Values estimated by a neural network for known or invented materials.

ML-DFT (r2SCAN) gives the (0001) facet of hexagonal CuSe2Ta (P63/mmc) a r2SCAN-calculated hydrogen adsorption energy ΔE_H of -0.01 eV. ML-DFT (r2SCAN) predicts that the (310) surface of Al12Ga (Im-3) has a r2SCAN-calculated oxygen adsorption energy ΔE_O of -2.07 eV. ML-RPBE gives the (130) facet of orthorhombic AuMg6Pt5 (Cmmm) an energy of nitrogen adsorption with the revised Perdew–Burke–Ernzerhof (RPBE) functional of 0.91 eV. an ML model of the study of adsorption in HSE06+D4 (starting from r²SCAN+rVV10's structures) gives the (11-20) surface of Ti2SeSb (P-6m2) a CO adsorption energy (HSE06+D4) of -2.01 eV. an ML model of the study of adsorption in HSE06 (starting from r²SCAN's structures) gives the (210) facet of orthorhombic Ba3Br2O11Pb3Sc2 (Pbcn) a ΔE_ads(OH) at the HSE06 level of 1.18 eV. ML-DFT (r2SCAN) gives the (110) facet of tetragonal Ga18Nd4Ni (I4/mmm) a r2SCAN-calculated adsorption energy E_ads for H2O of -0.77 eV. an ML model of the study of adsorption in HSE06 (starting from r²SCAN's structures) gives the (10-12) facet of hexagonal Fe3Ir2Y (P6/mmm) a chlorine adsorption energy calculated with the HSE06 hybrid functional of -2.14 eV. ML-DFT (r2SCAN) gives the (310) surface of LiSr3Cd (Cmcm) a r2SCAN-calculated fluorine adsorption energy ΔE_F of -3.27 eV. ML-RPBE predicts that the (001) facet of tetragonal CN2Zn5 (P-4m2) has a ΔE_OOH* (RPBE) of 3.38 eV. an ML model of the study of adsorption in HSE06+D4 (starting from r²SCAN's structures) gives the (31-1) facet of monoclinic AlFe3Ni13Y2 (P2/m) a CO adsorption energy (HSE06+D4) of -2.31 eV. an ML model of the study of adsorption in HSE06+D4 (starting from r²SCAN's structures) predicts that the (001) surface of Y5GaTe4 (C2/m) has an energy change on hydrogen adsorption using the HSE06 hybrid functional with Grimme's D4 dispersion of -0.66 eV. an ML model of the study of adsorption in HSE06+D4 (starting from r²SCAN's structures) predicts that the (010) surface of LiMgGeAuO5 (P1) has an OH adsorption energy (HSE06+D4) of 1.59 eV. ML-DFT (r2SCAN) gives the (100) surface of TiTaMg (P4/nmm) a r2SCAN-calculated sulfur adsorption energy ΔE_S of -3.62 eV. ML-RPBE predicts that the (001) facet of tetragonal BaSi2Ti2 (I4/mmm) has an energy of oxygen adsorption with the revised Perdew–Burke–Ernzerhof (RPBE) functional of -1.48 eV. ML-DFT (r2SCAN) gives the (110) facet of orthorhombic FeP2V (Pmc21) a r2SCAN-calculated hydrogen adsorption energy ΔE_H of -0.37 eV. an ML model of the study of adsorption in HSE06+D4 (starting from r²SCAN's structures) gives the (010) facet of monoclinic Mg2Sn4Zr3 (P21/c) a CO adsorption energy (HSE06+D4) of -1.87 eV. ML-DFT (r2SCAN) gives the (02-21) facet of trigonal ordered SrCd0.5Zn1.5P2 (P-3m1) a r2SCAN-calculated adsorption energy E_ads for OOH of 3.03 eV. an ML model of the study of adsorption in HSE06+D4 (starting from r²SCAN's structures) predicts that the (110) surface of Pb3SnSe4 (P4/mmm) has a CO adsorption energy (HSE06+D4) of -0.18 eV. ML-RPBE predicts that the (100) facet of cubic MgS27Zn26 (F-43m) has an energy of hydrogen adsorption with the revised Perdew–Burke–Ernzerhof (RPBE) functional of 1.22 eV. an ML model of the study of adsorption in HSE06+D4 (starting from r²SCAN's structures) predicts that the (010) facet of orthorhombic PdRh (Cmcm) has an energy change on nitrogen adsorption using the HSE06 hybrid functional with Grimme's D4 dispersion of -0.07 eV. ML-RPBE gives the (11-1) facet of monoclinic Ag2InMg2 (C2/c) a ΔE_CO* (RPBE) of -0.27 eV. an ML model of the study of adsorption in HSE06+D4 (starting from r²SCAN's structures) gives the (011) facet of orthorhombic AlLiSi3 (Pnma) an energy change on nitrogen adsorption using the HSE06 hybrid functional with Grimme's D4 dispersion of -0.88 eV. an ML model of the study of adsorption in HSE06 (starting from r²SCAN's structures) gives the (010) facet of orthorhombic B6Nb2Ta (Cmmm) an oxygen adsorption energy calculated with the HSE06 hybrid functional of -0.87 eV. an ML model of the study of adsorption in HSE06 (starting from r²SCAN's structures) gives the (10-13) surface of Sc2Zr3N4 (P-3m1) an oxygen adsorption energy calculated with the HSE06 hybrid functional of -3.53 eV. an ML model of the study of adsorption in HSE06+D4 (starting from r²SCAN's structures) predicts that the (10-10) facet of trigonal AgBiSe2 (P3m1) has an energy change on oxygen adsorption using the HSE06 hybrid functional with Grimme's D4 dispersion of 2.18 eV. ML-RPBE predicts that the (001) surface of Pt4Eu2As3Al3 (P21) has an energy of nitrogen adsorption with the revised Perdew–Burke–Ernzerhof (RPBE) functional of 0.52 eV. ML-RPBE gives the (11-20) facet of rhombohedral CoO4TlZn (R3m) an energy of nitrogen adsorption with the revised Perdew–Burke–Ernzerhof (RPBE) functional of 2.04 eV. an ML model of the study of adsorption in HSE06 (starting from r²SCAN's structures) predicts that the (010) surface of Ti3Zn3TeO12 (P1) has a hydrogen adsorption energy calculated with the HSE06 hybrid functional of -0.80 eV. ML-RPBE gives the (001) facet of tetragonal AgAs4Ba2Cu2Mg (P-4m2) an energy of carbon adsorption with the revised Perdew–Burke–Ernzerhof (RPBE) functional of 3.98 eV. an ML model of the study of adsorption in HSE06 (starting from r²SCAN's structures) gives the (110) facet of tetragonal CdGeRb2Te4 (I-42m) a ΔE_ads(CO) at the HSE06 level of -0.20 eV. ML-RPBE predicts that the (10-14) facet of rhombohedral SiV4 (R32) has an energy of hydrogen adsorption with the revised Perdew–Burke–Ernzerhof (RPBE) functional of -0.97 eV. an ML model of the study of adsorption in HSE06+D4 (starting from r²SCAN's structures) gives the (112) surface of Y6Cu2N (P21/c) an energy change on nitrogen adsorption using the HSE06 hybrid functional with Grimme's D4 dispersion of -3.08 eV.